# Values estimated by a neural network for real and hypothetical materials

We ran ML-hybrid DFT (HSE06) on rubidium hexafluoroantimonate (RbSbF₆) [R3̄] and found that its high-frequency dielectric constant is 2.0. When the cesium aluminum bromide CsAl₂Br₃ [P2₁/m] is calculated with ML-DFT (r2SCAN), the r2SCAN-calculated ε_inf is 4.1. We ran ML-DFT (r2SCAN) on the cesium tin selenide Cs₂SnSe₂ [C2/c] and found that its r2SCAN-calculated ε_inf is 4.7. We ran ML-r2SCAN and r2SCAN+rVV10 on the zinc gallium telluride ZnGa₄Te₇ [Pmn2₁] and found that its high-frequency dielectric constant is 9.